Output of a DFT surrogate (not simulated directly).

Ta2Mn2InSi (space group Amm2) by ML-r2SCAN => predicted bandgap 0.0 eV
In(101) deposited on BeSiN2(100) by ML-r2SCAN+rVV10 with HSE06 band edges (remark: this method failed a lab check) => electron barrier height 3.5 eV
C (space group #194), dilute Hf dopant by ML-r2SCAN+rVV10 => heat of solution ΔH_sol from the pure element 5.0 eV
Cs3Rb3Ti2F14 (space group P4/mbm) by ML-HSE06 => optical permittivity ε_opt 2.1
CuGa2/Si(001) stack, with segregated Se by ML-r2SCAN with HSE06 band edges (remark: this method failed a lab check) => electron barrier height 0.4 eV
Ir solute in Ru at 450 K by ML-r2SCAN => grain boundary segregation free energy -0.2 eV
Li3Hg3Sn (space group R3m), (11-20) surface by ML-r2SCAN => workfunction 3.9 eV
LaYB2O6(12-1) surface (space group #2) by ML-r2SCAN => ionization potential 6.2 eV
Gd2Pt2Cd (space group P4/mbm) by ML-r2SCAN => predicted bandgap 0.0 eV
Fe2NiBe2Ga (space group #123) by ML-r2SCAN => G 84 GPa
Ni(111)–GeSe monolayer interface by ML-r2SCAN+rVV10 => work per unit area to rigidly separate the interface 2.1 J/m²
CdMnS2 (space group R-3) by ML-HSE06 => predicted bandgap 2.7 eV